{"compound": "CsBaCl3", "space_group": "P63/mmc", "system": "absolute temperature 300 K", "method": "ML-r²SCAN+rVV10", "κL (isotopically pure) [W/m·K]": 0.6}
{"compound": "Mg2ZnCuRh2F12", "space_group": "P42nm", "system": "at 300 K", "method": "ML-r²SCAN", "κL (isotopically pure) [W/m·K]": 4}
{"compound": "LuCoO3 (lutetium cobaltite)", "space_group": "Pnma", "system": "absolute temperature 300 K", "method": "ML-r²SCAN+U", "κL (isotopically pure) [W/m·K]": 10}
{"compound": "CaWO4 (calcium tungstate)", "space_group": "Pbcn", "system": "absolute temperature 300 K", "method": "ML-r²SCAN", "κL (isotopically pure) [W/m·K]": 2.7}
{"compound": "Ga3Sn2B3O13", "space_group": "P-1", "system": "temperature: 300", "method": "ML-r²SCAN", "r2SCAN-BTE orientationally averaged lattice thermal conductivity at 300 K in the isotopically pure limit [W/m·K]": 13}
{"compound": "K7Ti4ON7", "space_group": "Pmc21", "system": "absolute temperature 300 K", "method": "ML-r²SCAN", "κL (isotopically pure) [W/m·K]": 2.0}
{"compound": "CdInAsS", "space_group": "R3m", "system": "absolute temperature 300 K", "method": "ML-r²SCAN+rVV10", "κL (isotopically pure) [W/m·K]": 13}
{"compound": "Sr3Te2Se", "space_group": "P-3m1", "system": "absolute temperature 300 K", "method": "ML-r²SCAN+rVV10", "κL (isotopically pure) [W/m·K]": 7}
{"compound": "Al2CrInWSe8", "space_group": "C2/m", "method": "ML-r²SCAN+rVV10", "r2SCAN-BTE orientationally averaged lattice thermal conductivity at 300 K in the isotopically pure limit [W/m·K]": 4}
{"compound": "AgZn2AlO4", "space_group": "I-42m", "method": "ML-r²SCAN", "r2SCAN-BTE orientationally averaged lattice thermal conductivity at 300 K in the isotopically pure limit [W/m·K]": 4}
{"compound": "K3TmSi2O7", "space_group": "P63/mcm", "method": "ML-r²SCAN", "r2SCAN-BTE orientationally averaged lattice thermal conductivity at 300 K in the isotopically pure limit [W/m·K]": 1.7}
{"compound": "TiNF", "space_group": "P3m1", "system": "temperature: 300", "method": "ML-r²SCAN+rVV10", "r2SCAN-BTE orientationally averaged lattice thermal conductivity at 300 K in the isotopically pure limit [W/m·K]": 11}
{"compound": "Ge2Pd5Pb3O20", "space_group": "Pmc21", "system": "temperature: 300", "method": "ML-r²SCAN", "r2SCAN-BTE orientationally averaged lattice thermal conductivity at 300 K in the isotopically pure limit [W/m·K]": 9}
{"compound": "La3SbO7", "space_group": "P-1", "system": "absolute temperature 300 K", "method": "ML-r²SCAN", "κL (isotopically pure) [W/m·K]": 3.0}
{"compound": "ZnNiSe2", "space_group": "P3m1", "system": "at 300 K", "method": "ML-r²SCAN", "κL (isotopically pure) [W/m·K]": 8}
{"compound": "alpha-lanthanum metaborate", "system": "absolute temperature 300 K", "method": "ML-r²SCAN", "κL (isotopically pure) [W/m·K]": 6}